Ca2Pb3(PO4)3Br (space group P6_3/m)
functional: ML-r2SCAN
energy of cohesion: 5.22 eV/atom